Machine-learning estimates, not calculations

3C-SiC (space group F-43m), Ga on C's site next to Mg on Si's site; ML-predicted HSE06; association energy (positive if bound) for neutral defects: 2.33 eV
α-gallium(III) nitride, Ti-Co pair (Ti_Ga–Co_i); estimated HSE06 (remark: shallow levels aren't counted); ε(+2/+1) − Ev: 2.09 eV
ZB gallium(III) arsenide, W-Cr pair (W_Ga–Cr_i); ML-predicted HSE06; association energy (positive if bound) for Fermi energy at mid-gap: 0.49 eV
wurtzite beryllia (space group P63mc), C-S pair (C_O–S_O); ML-HSE06; association energy (positive if bound) for (C_O–S_O)^{+2} formed from C_O^{+2} + S_O^{0}: 1.63 eV
wurtzite aluminum nitride, Mg-for-Al substitution neighboring vanadium at an interstitial site; ML-HSE06 (remark: shallow levels aren't counted); ε(+2/+1) − Ev: 2.14 eV
cubic cadmium telluride, Zr-vacancy pair (Zr_Cd–V_Cd); ML-HSE06 (remark: shallow levels aren't counted); ε(+2/0) − Ev: 0.11 eV
monoclinic ZrO2 (space group P21/c), C on O's site next to a vacancy of Zr; ML-predicted HSE06; association energy (positive if bound) for Fermi energy at mid-gap: 5.88 eV
monoclinic hafnia, Mo-Cu pair (Mo_Hf–Cu_i); ML-estimated HSE06 (remark: shallow levels aren't counted); Ec − ε(+3/+2): 3.32 eV
α-quartz silicon dioxide (space group P3221), Re-Sn pair (Re_Si–Sn_Si); ML-HSE06 (remark: shallow levels aren't counted); ε(+1/0) − Ev: 4.16 eV
cubic boron nitride, Ag-Sr pair (Ag_B–Sr_B); estimated HSE06 (remark: shallow levels aren't counted); ε(-2/-3) − Ev: 3.64 eV
hafnium orthosilicate (space group I41/amd), Mn-Ni pair (Mn_Hf–Ni_i); estimated HSE06 (remark: shallow levels aren't counted); ε(-2/-3) − Ev: 6.64 eV
hexagonal La2O3 (space group P-3m1), Sn on La's site next to Ta on La's site; ML-HSE06; association energy (positive if bound) for (Sn_La–Ta_La)^{+1} formed from Sn_La^{-1} + Ta_La^{+2}: 0.61 eV
ordered zinc-blende InGaAs2, B_i diffusion, 3+ charge state; ML-r²SCAN; migration barrier: 1.15 eV
diamond-cubic germanium, Ta_i diffusion, 1+ charge state; ML-predicted r²SCAN; migration barrier: 1.72 eV
HZO (space group Pc), C-Mn pair (C_Zr–Mn_i), an ordered alloy; ML-estimated HSE06 (remark: shallow levels aren't counted); ε(+2/+1) − Ev: 2.78 eV
sapphire (aluminum oxide), Zn-O pair (Zn_Al–O_i); ML-predicted HSE06; association energy (positive if bound) for (Zn_Al–O_i)^{-1} formed from Zn_Al^{-1} + O_i^{0}: 0.25 eV
zinc-blende SiGe, Be-O pair (Be_Ge–O_i), an ordered alloy; ML-estimated HSE06; association energy (positive if bound) for (Be_Ge–O_i)^{0} formed from Be_Ge^{-2} + O_i^{0} + 2 h⁺: 0.6 eV
β-gallium(III) oxide, K-Ta pair (K_Ga–Ta_Ga); ML-estimated HSE06 (remark: shallow levels aren't counted); ε(+2/+1) − Ev: 0.76 eV
cubic yttria, C-C pair (C_O–C_Y); ML-estimated HSE06; association energy (positive if bound) for neutral defects: 4.62 eV
bixbyite indium(III) oxide, V_In-mediated Sb_In diffusion, 3- charge state; ML-predicted r²SCAN; migration barrier: 2.43 eV
InGaZnO4 (space group P2/m), Al on Ga's site next to interstitial Ga, an ordered alloy; ML-estimated HSE06; association energy (positive if bound) for (Al_Ga–Ga_i)^{+3} formed from Al_Ga^{0} + Ga_i^{+3}: 0.36 eV
zinc-blende gallium antimonide, Mn_i diffusion, 2+ charge state; estimated r²SCAN; migration barrier: 0.55 eV
wurtzite zinc(II) oxide, Ca-Nb pair (Ca_Zn–Nb_Zn); ML-predicted HSE06; association energy (positive if bound) for Fermi energy at the conduction band edge: 0.09 eV
rhombohedral perovskite LAO, Fe-Y pair (Fe_Al–Y_La); estimated HSE06 (remark: shallow levels aren't counted); ε(+2/+1) − Ev: 0.46 eV
β-Si3N4 (space group P63/m), Li on Si's site next to interstitial Cr; ML-HSE06; association energy (positive if bound) for (Li_Si–Cr_i)^{+2} formed from Li_Si^{0} + Cr_i^{+2}: 3.55 eV
zinc-blende ZnSe, Ta_i diffusion, 2+ charge state; ML-r²SCAN; migration barrier: 1.31 eV
c-silicon, Co-Li pair (Co_i–Li_i); surrogate HSE06; association energy (positive if bound) for Fermi energy at mid-gap: -0.28 eV